Machine-learning estimates, not calculations

Pm-3n V3Sn(110) on F-43m AlAs(110) | ML-estimated r2SCAN+rVV10 (remark: this method failed a lab check: work of separation) | interfacial work of separation: 3.17 J/m²
cubic BN (100)/Sr<sub>3</sub>SiO (010) interface | ML-estimated r2SCAN+rVV10 | interfacial work of separation: 2.49 J/m²
YbHg (110)/ZrSiS (001) interface | ML-estimated r2SCAN+rVV10 | interfacial work of separation: 1.44 J/m²
PdHg (110)/WC (11-20) interface | ML-estimated r2SCAN+rVV10 | interfacial work of separation: 2.64 J/m²
Pm-3m HoHg(111) on Pm-3m YMg(100) | ML-estimated r2SCAN+rVV10 | interfacial work of separation: 2.35 J/m²
Pnma CoB(001) on Pm-3m TbMg(100) | ML-estimated r2SCAN+rVV10 | interfacial work of separation: 3.83 J/m²
RbO (013)/YN (100) interface | ML-estimated r2SCAN+rVV10 | interfacial work of separation: 0.23 J/m²
Im-3m Ra(110) on Cmc21 Y3GaO6(110) | ML-estimated r2SCAN+rVV10 (remark: this method failed a lab check: work of separation) | interfacial work of separation: 0.84 J/m²
Pnma CaTiO3(001) on Pnma CaSnO3(100) | ML-estimated r2SCAN+rVV10 | interfacial work of separation: 3 J/m²
Pm-3m NbO(100) on P6/mmm YB2(11-20) | ML-estimated r2SCAN+rVV10 | interfacial work of separation: 3.07 J/m²
P63/mmc Re(10-10) on P63/mcm Nb5N6(10-10) | ML-estimated r2SCAN+rVV10 | interfacial work of separation: 3.83 J/m²
Os (0001)/MgTe<sub>2</sub>O<sub>5</sub> (001) interface | ML-estimated r2SCAN+rVV10 (remark: this method failed a lab check: work of separation) | interfacial work of separation: 1.01 J/m²